Approximate values: calculated results with some random noise added.

Question: For the Li_{Ga}-S_{O} associate in beta-gallium(III) oxide (C2/m, No. 12) (remark: Li_Ga–S_O(+4) has rearranged away from the named sites), what is the trap level E_t − E_v (4+/2+) in approximate HSE06 hybrid DFT? Answer: 2.82 eV.
The entry for interstitial Ru (Ru_{i}) diffusion in beryllium oxide (BeO) (P63mc, No. 186, wurtzite, 1+ charge state, unpaired electrons: 1) records the approximate r2SCAN meta-GGA upper bound to the energy barrier for migration in three dimensions as 0.7 eV.
The (0 0 1) in-plane migration barrier that approximate HSE06 hybrid DFT assigns to interstitial La (La_{i}) diffusion in molybdenum disulphide (MoS2) (P63/mmc, No. 194, bulk 2H, 3+ charge state) (remark: r2SCAN's barrier changed by -0.38 eV from the smaller supercell to the larger, so it may not be converged in the cell's size) is about 1.4 eV.
At the approximate r2SCAN meta-GGA level, the Gibbs energy of GB segregation for Sb solute in Mo at 400 K is about -1.30 eV.
Approximate r2SCAN meta-GGA puts the minimum energy found with respect to the nearest pair for charge +1 and defect–defect distance 4.5 Å for the Sc_{Ga}-Sn_{Ga} associate in wurtzite gallium nitride (P63mc, No. 186) at about -0.02 eV.
For reference, the approximate HSE06 hybrid DFT pair binding energy (neutral defects, energy cost of separating the pair) for the V_{Ga}-H_{i} associate in β-gallium(III) oxide (C2/m, No. 12) (remark: v_Ga–H_i can rearrange into a lower defect; v_Ga can rearrange into a lower defect) is about 3.89 eV.
In approximate HSE06 hybrid DFT, the trap depth E_c − E_t (2+/0) associated with C on O's site next to Y on Zr's site in monoclinic ZrO2 (P21/c) is 1.92 eV.
The approximate HSE06 hybrid DFT number for the trap level E_t − E_v (1+/0) of the N_{O}-V_{O} associate in hafnia (HfO2) (Pca21, No. 29) (remark: a level of N_O–v_O may be missing) is 3.9 eV.
Approximate r2SCAN meta-GGA predicts the upper bound to the energy barrier for migration in three dimensions for interstitial Si (Si_{i}) diffusion in yttrium oxyfluoride (YOF) (R-3m, No. 166, rhombohedral, 4+ charge state) (remark: In r2SCAN a form with the displaced host atom further from the guest, or the host further rearranged, lies up to 0.3 eV below the lowest compact form; In r2SCAN the search met a form with two or more host atoms on other elements' sites, 2.6 eV under the path's top; The r2SCAN search in 96 sites also met a path whose top is at only about 1.6 eV; The lowest form's or the saddle's largest moves, in the smaller cell and then in HSE06, add up to over 0.8 Å, so HSE06's value is less sure) to be 4.5 eV.
Entry for a Σ5(310) GB in Cu with interstitial C at site 1: approximate LDA (VASP, on a learned potential's structure) GB segregation energy E_seg per defect = about -0.41 eV.
Evaluating the work of separation W_sep for the Cu (111)/Al2SiO5 (001) interface (remark: this method failed a lab check: a work of adhesion's change between two substrates) with approximate r²SCAN+rVV10 gives about 0.62 J m-2.
Approximate HSE06 hybrid DFT puts the pair binding energy (neutral defects, energy cost of separating the pair) for the V_{Se}-V_{Se} associate in zinc blende ZnSe (F-43m, No. 216) at 0.7 eV.
Modelling the point defect Mo_{Ga} in monoclinic gallium(III) oxide with approximate HSE06 hybrid DFT, one finds that the trap level E_t − E_v (1+/0) is about 3.1 eV.
